Machine-learning estimates for possibly hypothetical materials (not simulated directly).

GaMo4Se8 (R3m) | ML-hybrid DFT (HSE06) | estimated band-gap energy 0.97 eV
Na3NiIr2O9 (P-3m1) | ML-hybrid DFT (HSE06) | estimated band-gap energy 0.00 eV